* PtSi (101)/MgO (100): ML-r²SCAN+rVV10 with HSE06 band edges (remark: this method failed a lab check) electron barrier 3.67 eV
* LaRh (111)/cubic CdSe (100): ML-r²SCAN+rVV10 with HSE06 band edges (remark: this method failed a lab check) electron barrier -0.08 eV
* Fm-3m Ag(111) on Fddd RuGa2(010), fit 2: ML-r²SCAN+rVV10 with HSE06 band edges (remark: this method failed a lab check) electron barrier 0.84 eV
* Nb₃Sn (111)/hexagonal Si₃N₄ (101̄0): ML-r²SCAN+rVV10 with HSE06 band edges (remark: this method failed a lab check) electron barrier 3.31 eV